Output of a DFT surrogate for real and hypothetical materials (not first-principles results).

[ML-r2SCAN meta-GGA] Al₃Re gate electrode on a-HfSiO₄, with 2 interfacial O atoms per nm² (remark: a learned potential made the glass): unrelaxed work of separation = 1.66 J/m²